Surrogate-model predictions

At the ML-predicted r2SCAN level, Zr migration by the interstitial mechanism in SiGe (F-43m) (ordered zinc-blende, charge +2) shows a migration energy of 1.92 eV.
At the ML-predicted r2SCAN level, Cl_O–V_O pair carrying total charge +3 in rock-salt MgO shows a migration energy of 2.3 eV.
At the ML-estimated r2SCAN level, diffusing Ti interstitials [+2] in In2O3 (bixbyite) shows a migration energy of 1.66 eV.
At the ML-estimated r2SCAN level, migration of interstitial Pd in YF3 (Pnma) (orthorhombic, charge 0) shows a hopping barrier for long-range diffusion of 0.81 eV.
At the ML-estimated r2SCAN level, interstitial Mn with charge 0 in hafnon, HfSiO4 shows a hopping barrier for long-range diffusion of 0.46 eV.
According to ML-predicted HSE06, the H_Si-V_Si pair in the -1 charge state in Si (Fd-3m) (diamond-cubic) has a migration barrier of 1.91 eV.
At the ML-predicted r2SCAN level, Hf migration by the vacancy mechanism in BAs (F-43m) (zinc-blende, on B's site, paired with a vacancy of B, charge -2) shows a hopping barrier for long-range diffusion of 3.83 eV.
According to ML-predicted HSE06 hybrid DFT, interstitial vanadium diffusion in 3C-carborundum (neutral) has a migration barrier of 2.03 eV.
According to ML-estimated HSE06, Ti migration by the interstitial mechanism in ZnS (F-43m) (zinc-blende, charge +2) has a migration barrier of 1.26 eV.
At the estimated r2SCAN level, vacancy-mediated Be diffusion in ZrO2 (P21/c) (monoclinic, on Zr's site, paired with a vacancy of Zr, charge -6) shows an energy barrier for diffusion (excluding formation) of 1.86 eV.
At the ML-estimated r2SCAN level, W_Ga with a neighbouring V_Ga carrying total charge 0 in GaAs (F-43m) (zinc-blende) shows a migration barrier of 2.25 eV.
According to ML-predicted HSE06, interstitially diffusing Sn in the 0 charge state in ZnSe (zinc-blende) has a migration barrier of 0.83 eV.
According to ML-estimated r2SCAN, the Sc_Si–V_Si complex in orthorhombic NiSi has an activation energy for migration of 1.83 eV.